ML-G0W0 with spin-orbit coupling predicts that TeTa2O6 (C2/c) has a predicted band gap Eg of 3.26 eV.
ML-GW (G₀W₀@r2SCAN) gives SrMgUO5 (C2/c) a predicted band gap Eg of 4.75 eV.
ML-DD-RSH-CAM with spin-orbit coupling predicts that ordered CaS0.5Se0.5 (R3m) has a predicted band gap Eg of 4.37 eV.
ML-HSE predicts that Ba2VO4 (P21/c) has a predicted band gap Eg of 2.57 eV.
ML-HSE predicts that Au2SnTeS2 (Cmc21) has a predicted band gap Eg of 1.34 eV.
ML-HSE predicts that CsBiMoSe5 (Pmna) has a predicted band gap Eg of 1.38 eV.
ML-HSE predicts that Ag3Cd4VS8 (P-4) has a predicted band gap Eg of 1.19 eV.
ML-HSE predicts that TaRu2Te6 (Pm) has a predicted band gap Eg of 0.00 eV.
ML-HSE gives Hg2Ge2AsP3 (C2) a predicted band gap Eg of 0.45 eV.
ML-HSE predicts that Zn10Te2SeS7 (I-4m2) has a predicted band gap Eg of 2.16 eV.
ML-HSE gives V2SnTe2MoSe6 (I-4m2) a predicted band gap Eg of 0.43 eV.
ML-HSE predicts that Rb3CrTe3 (P21/m) has a predicted band gap Eg of 1.16 eV.
ML-HSE predicts that LiMgZnTa2N5 (Cc) has a predicted band gap Eg of 3.60 eV.
ML-HSE gives Cs3CrCl6 (C2/m) a predicted band gap Eg of 4.22 eV.
ML-G0W0 with spin-orbit coupling predicts that ZnRbF3 (Pm-3m) has a predicted band gap Eg of 8.45 eV.
ML-HSE gives SrBa2Sb2 (P-3m1) a predicted band gap Eg of 1.00 eV.
ML-HSE gives KTl2In3F12 (R-3m) a predicted band gap Eg of 5.45 eV.
ML-HSE gives C6H16Br4Cu2N2 (P21/c) a predicted band gap Eg of 4.09 eV.
ML-HSE gives PtSI3 (C2/c) a predicted band gap Eg of 1.34 eV.
ML-HSE gives C10H6P2O4 (P-1) a predicted band gap Eg of 4.29 eV.
ML-GW (G₀W₀@r2SCAN) predicts that glaserite-type K3ScV2O8 has a predicted band gap Eg of 5.70 eV.
ML-HSE gives RbKLi2O2 (Pcca) a predicted band gap Eg of 4.15 eV.
ML-DD-RSH-CAM with spin-orbit coupling predicts that Sr4Ca6Hf3Zr2O20 (R-3) has a predicted band gap Eg of 7.01 eV.
ML-HSE predicts that HfCaF6 (Fm-3m) has a predicted band gap Eg of 9.62 eV.